Properties predicted by machine learning:

[ML-DFT (r2SCAN)] Hf4AlSiC2 (#187): intensity reflection coefficient at 450 nm = 44.6 %
[ML-r2SCAN+rVV10] Th2LaCBi (P4/mmm): intensity reflection coefficient at 450 nm = 38.5 %
[ML-DFT (r2SCAN)] Ag5Cr (#8): intensity reflection coefficient at 450 nm = 65.9 %
[ML-DFT (r2SCAN)] VRh2PdB (#123): intensity reflection coefficient at 450 nm = 59.9 %